Output of a DFT surrogate for possibly hypothetical materials (not calculations):

ML-r2SCAN+rVV10 predicts that amorphous Hf74Si26 oxynitride with 5% N (remark: a learned potential made the glass) has a density of 7.64 g/cm³.